AgGaTeS [Cc]
functional: ML-r2SCAN + SOC
valence-band spin-splitting energy: 30.51 meV

C27H29NO6S [P1]
functional: ML-r2SCAN + SOC
valence-band spin-splitting energy: 0.01 meV

C22H30LaO4 [P-1]
functional: ML-r2SCAN + SOC
valence-band spin-splitting energy: 0.00 meV

Tl2BMoAuO7 [I4/mmm]
functional: ML-r2SCAN + SOC
valence-band spin-splitting energy: 0.00 meV

SrBe2H6 [C2/c]
functional: ML-r2SCAN + SOC
valence-band spin-splitting energy: 0.00 meV

ReSi3P3 [Pm]
functional: ML-r2SCAN + SOC
valence-band spin-splitting energy: 18.33 meV

LaSc2NbO8 [Cmmm]
functional: ML-r2SCAN + SOC
valence-band spin-splitting energy: 0.00 meV

K3PO3Se [R3c]
functional: ML-r2SCAN + SOC
valence-band spin-splitting energy: 0.11 meV

RbGaCl3 [P21/c]
functional: ML-r2SCAN + SOC
valence-band spin-splitting energy: 0.00 meV

BiYO3 [Pnma]
functional: ML-r2SCAN + SOC
valence-band spin-splitting energy: 0.00 meV

H4KLiGa2F12 [R-3m]
functional: ML-r2SCAN + SOC
valence-band spin-splitting energy: 0.00 meV

ordered ZnBr1.5Cl0.5 [I41/amd]
functional: ML-r2SCAN + SOC
valence-band spin-splitting energy: 0.00 meV

Cs8OBr3Cl3 [P4/nnc]
functional: ML-r2SCAN + SOC
valence-band spin-splitting energy: 0.00 meV

BaClF5 [I4/mcm]
functional: ML-r2SCAN + SOC
valence-band spin-splitting energy: 0.00 meV

Cd3BeS4 [Pmn21]
functional: ML-r2SCAN + SOC
valence-band spin-splitting energy: 0.00 meV

Cs2Sr2Ag2GeCl12 [Pnma]
functional: ML-r2SCAN + SOC
valence-band spin-splitting energy: 0.00 meV

C11H11CuNO7 [P-1]
functional: ML-r2SCAN + SOC
valence-band spin-splitting energy: 0.00 meV

Li3Ca2NbN4 [C2/c]
functional: ML-r2SCAN + SOC
valence-band spin-splitting energy: 0.00 meV

BeInGaTeS3 [P1]
functional: ML-r2SCAN + SOC
valence-band spin-splitting energy: 8.33 meV

Sr2Li4Re2SiPb2O14 [P-1]
functional: ML-r2SCAN + SOC
valence-band spin-splitting energy: 0.00 meV

C16H26O2Se2 [P-1]
functional: ML-r2SCAN + SOC
valence-band spin-splitting energy: 0.00 meV

PbSnP2S6 [P21]
functional: ML-r2SCAN + SOC
valence-band spin-splitting energy: 3.77 meV

CaAs2S4 [Cc]
functional: ML-r2SCAN + SOC
valence-band spin-splitting energy: 1.43 meV

NiScF5 [P212121]
functional: ML-r2SCAN + SOC
valence-band spin-splitting energy: 0.15 meV